README: all listed values are machine-learned estimates of what the stated method would give and should not be cited as calculations or measurements. Some random noise has been added.

When Sn substituting for B in the first coordination shell of a single Hf interstitial in BAs (F-43m) is treated with ML-HSE06, the pair binding energy (energy of the isolated neutral defects minus that of the neutral pair) is 0.0 eV.
If ML-HSE06 is used for tetragonal SrTiO3 with the Li interstitial sitting right next to the Pd_i defect, the resulting neutral-pair binding energy (positive when the pair is more stable than its separate neutral parts) is 1.1 eV.
The value we adopt for the ML-HSE06 pair dissociation energy (energy needed to split the neutral pair into isolated neutral defects) of a defect pair in SrTiO3 with the Re_Ti substitutional defect next to Si on the O sublattice is about 0.3 eV.
Within ML-HSE06, the complex binding energy (sum of the two neutral formation energies minus that of the neutral pair) for F substituting for O with substitutional P on the O site as its nearest neighbour in wurtzite ZnO comes to 1.5 eV.
If you need the defect-pair binding energy for a complex of an extra Zn atom between lattice sites and the Mo_Al substitutional defect at nearest-neighbour separation in AlAs (remark: all defects neutral), ML-HSE06 gives 1.0 eV.
Note on the Te_S substitutional defect paired with the Co_i defect at nearest-neighbour distance in ZnS: pairing energy (isolated neutral defects minus neutral pair, positive if bound) with ML-HSE06 is 0.1 eV.
